Estimated by a model fitted to DFT

P4/nmm SrHBr(001) on P63/mmc LiO(10-12) was studied in ML-predicted r2SCAN+rVV10, where its interfacial work of separation equals 0.57 J m-2.

Within ML-predicted r2SCAN+rVV10, V (100) (Im-3m) grown on InF3 (11-20) (R-3c) (remark: this method failed a lab check: work of separation) is found to have an interfacial work of separation of 2.55 J m-2.

Within ML-predicted r2SCAN+rVV10, Ta (111) (Im-3m) grown on HfW2 (111) (Fd-3m) is found to have an interfacial work of separation of 5.93 J m-2.

AgGaSe2 (101) (I-42d) grown on ZnTe (110) (F-43m) was studied in ML-predicted r2SCAN+rVV10, where its interfacial work of separation equals 0.28 J m-2.